Surrogate-model predictions

Q: What does ML-predicted r2SCAN+rVV10 give for SrS2(001)/Tl2O(0001)?
A: The work of separation per unit area is 0.29 J/m².

Task: estimate the ML-predicted r2SCAN+rVV10 result for CoPt(001)/Co2Al9(001).
Answer: work of separation per unit area 4.62 J/m²